According to ML-r2SCAN with HSE06 band edges, an ErBi/N-terminated diamond(110) Schottky junction (remark: this method failed a lab check; 4f levels left out) has a Schottky barrier height for electrons of 2.57 eV.

According to ML-r2SCAN meta-GGA, RhTi15S32 (R3m) has a Drude plasma energy ħΩ_p of 0.88 eV.

At the ML-r2SCAN+rVV10 with HSE06 band edges level, HfO2(101) (tetragonal zirconia structure) covered by Re(0001) shows a Schottky barrier height for electrons of 2.38 eV.

According to ML-r2SCAN+rVV10 with HSE06 band edges, the point defect N_Se in Te2Se (P6_3mc) (remark: further charges may be stable) has a (0/−) CTL above the VBM of 0.11 eV.